Machine-learning estimates, not calculations

With ML-estimated HSE06, we obtain for the (Zn_{Al}–O_{i}) defect complex in sapphire (alumina) (remark: shallow levels aren't counted) a charge-state transition level (0/-) under the CBM of 6.18 eV.
With estimated HSE06, we obtain for the (Cd_{Sn}–Na_{i}) defect complex in rutile tin dioxide (remark: shallow levels aren't counted) a charge-state transition level (0/-) under the CBM of 2.07 eV.
With estimated HSE06, we obtain for the (Ga_{As}–Mo_{Ga}) defect complex in zinc-blende gallium arsenide [#216] (remark: shallow levels aren't counted) a charge-state transition level (0/-) under the CBM of 0.54 eV.
Calculations on Ga on P's site next to Li on In's site in zinc-blende InP [F-43m] with estimated HSE06 (remark: shallow levels aren't counted) yield a charge-state transition level (-/2-) under the CBM of 0.03 eV.
Calculations on the (Cd_{Hf}–Cu_{i}) defect complex in monoclinic hafnium oxide with surrogate HSE06 (remark: shallow levels aren't counted) yield a charge-state transition level (-/3-) under the CBM of 0.44 eV.
With estimated HSE06, we obtain for the (C_{i}–Cl_{i}) defect complex in α-quartz germanium dioxide (remark: shallow levels aren't counted) a charge-state transition level (+/0) under the CBM of 1.4 eV.
Calculations on a vacancy of Se next to interstitial Ni in 2H-WSe2 [P63/mmc] with ML-predicted HSE06 (remark: shallow levels aren't counted) yield a charge-state transition level (+/0) under the CBM of 1.09 eV.
Calculations on the (B_{Si}–Co_{C}) defect complex in 4H-silicon carbide [#186] with ML-HSE06 (remark: shallow levels aren't counted) yield a charge-state transition level (0/-) under the CBM of 1.15 eV.
Calculations on the (Nb_{Si}–Cu_{i}) defect complex in α-quartz silica [#154] with surrogate HSE06 (remark: shallow levels aren't counted) yield a charge-state transition level (+/0) under the CBM of 3.39 eV.
With ML-HSE06, we obtain for the (Cl_{i}–F_{i}) defect complex in zircon-type hafnium silicate (remark: shallow levels aren't counted) a charge-state transition level (+/0) under the CBM of 5.8 eV.
With estimated HSE06, we obtain for Sc on Si's site next to interstitial Co in Si2N2O [Cmc21] (remark: shallow levels aren't counted) a charge-state transition level (+/0) under the CBM of 4.65 eV.
Calculations on As on Zr's site next to N on O's site in monoclinic ZrO2 [P21/c] with estimated HSE06 (remark: shallow levels aren't counted) yield a charge-state transition level (5+/4+) under the CBM of 4.4 eV.
Calculations on the (Ag_{C}–Sn_{C}) defect complex in cubic diamond (carbon) with surrogate HSE06 (remark: shallow levels aren't counted) yield a charge-state transition level (0/-) under the CBM of 3.49 eV.
With ML-estimated HSE06, we obtain for Au on Ge's site next to interstitial Co in diamond-cubic Ge [Fd-3m] (remark: shallow levels aren't counted) a charge-state transition level (0/-) under the CBM of 0.25 eV.
With ML-HSE06, we obtain for the (Sr_{Mg}–v_{Mg}) defect complex in B1 magnesium oxide (remark: shallow levels aren't counted) a charge-state transition level (0/-) under the CBM of 5.36 eV.
Calculations on Hf on Sc's site next to Se on O's site in cubic Sc2O3 [Ia-3] with surrogate HSE06 (remark: shallow levels aren't counted) yield a charge-state transition level (3+/+) under the CBM of 4.33 eV.